Rough figures, taken from calculations and perturbed at random.

As for the Sb-on-Si defect in atomic layer 3 (site 1, next to 4 Si atoms) of the Si/amorphous Ni0.50Si0.50 junction, sample 3, the segregation energy relative to the bulk with approximate HSE06 (VASP, unrelaxed) comes out at -0.8 eV.
Within approximate r2SCAN+rVV10 with HSE06 band edges, the conduction band discontinuity ΔE_c (positive if higher in the top layer) for SnS on In2Se3-tet comes to about 1.18 eV.
Using approximate PBE0, we find that the (3+/2+) defect level above the top of the valence band for Si at the La position complexed with N at the O position (SiLa–NO) in hexagonal lanthanum sesquioxide is about 2.5 eV.
Approximate r²SCAN unrelaxed interfacial separation energy per unit area for a film of crystalline MoV on HfSiO4 (remark: a learned potential made the glass): 1.80 J m⁻².
Within approximate r2SCAN+rVV10, the ideal work of separation for Ia-3 Y2O3(110) on P2/c InTaO4(110) comes to 3.20 J m⁻².
If you need the metastable (2+/+) defect level below the bottom of the conduction band for Ga at the Zr position complexed with Cl at the O position (GaZr–ClO) in m-zirconium(IV) oxide, approximate HSE06 gives 4.64 eV.
The complex binding energy (positive means attraction) for E_F at midgap obtained with approximate HSE06 for Sc at the Zr position complexed with Sc at the Zr position (ScZr–ScZr) in monoclinic zirconium(IV) oxide (P21/c, #14) is about 0.15 eV.
For Al at the Hf position complexed with Al at the Hf position (AlHf–AlHf) in orthorhombic hafnium(IV) oxide (Pca21, #29) (remark: the host may rearrange around Al_Hf–Al_Hf(0)), the complex binding energy (positive means attraction) for neutral defects expected from approximate HSE06 is 1.26 eV.
